According to ML-r2SCAN with HSE06 band edges, O vacancy in BaSb2O4 (space group P42/mbc) (remark: further charges may be stable) has a (0/+) CTL above the VBM of 1.94 eV.

At the ML-r2SCAN+U level, VMnP₂O₇ (space group C2, no. 5) shows a predicted band gap of 2.63 eV.

At the ML-r²SCAN level, ScYO3 (space group P63/mmc) (remark: without LO-TO splitting) shows a highest-frequency Γ mode without LO–TO splitting of 702 1/cm.

At the ML-HSE06 on a learned potential's paths level, S vacancy (V(S)) diffusion in ordered GaTe₀.₃₇₅S₀.₆₂₅ (space group R3m, no. 160) (path: the easiest) shows an E_mig of 1.39 eV.

At the ML-HSE level, TiScYSrS₆ (space group C2, no. 5) shows a predicted band gap of 1.98 eV.

According to ML-r²SCAN, Hf₄N (space group Pm3̄m, no. 221) has a ρ(300 K) of 42.8 micro-ohm cm.

At the ML-r2SCAN+rVV10 level, amorphous La62Mo27Pb11 oxide (remark: a learned potential made the glass) shows a formation energy per atom (E_form) of -3.08 eV atom⁻¹.

According to ML-r2SCAN+rVV10, 1L-SnS₂ in contact with TaS₂ has an unrelaxed separation energy per unit area of 0.24 J m⁻².

At the ML-r²SCAN level, Pd₁₂Cu₅FeGa₃Sc₁₂ (space group C2/m, no. 12) shows a plasma energy ħω_p of 2.74 eV.

At the ML-RPBE level, the (100) surface plane of Ga₃Si (space group Pm3̄n, no. 223) shows an energy of nitrogen adsorption with the revised Perdew–Burke–Ernzerhof (RPBE) functional of 0.27 eV.

At the ML-r2SCAN with HSE06's shift level, non-crystalline SiBCaON (25 at.% Si, 10.4 at.% B, 7.8 at.% Ca, 23.9 at.% O and 33 at.% N) (remark: a learned potential made the glass; this method failed a lab check) shows a predicted Tauc gap of 4.90 eV.

According to ML-r2SCAN+U+rVV10, the (001) surface of Na2CoCl4 (space group Pnma) has a valence band maximum below the vacuum level of 7.02 eV.

According to ML-r²SCAN, the a-SiO₂/a-HfO₂ interface with Rb–Lu oxide interlayer (cation ratio 75:25) (remark: a learned potential made the glass; this method failed a lab check; the HfO2 is largely crystalline) has a threshold voltage shift of -1.687 V.

At the ML-r2SCAN+rVV10 level, ordered CdTe₀.₈₇₅S₀.₁₂₅ (space group F4̄3m, no. 216) shows a K0 of 44.0 GPa.

According to ML-r2SCAN+rVV10, non-crystalline silicon magnesium hafnium oxide (Mg/(Si+Mg+Hf) = 0.32, Hf/(Si+Mg+Hf) = 0.24) (remark: a learned potential made the glass) has a formation energy per atom (E_form) of -3.17 eV atom⁻¹.

At the ML-r²SCAN level, the (010) surface plane of W₂Ti₂C₃ (space group C2/m, no. 12) shows an electron work function of 3.97 eV.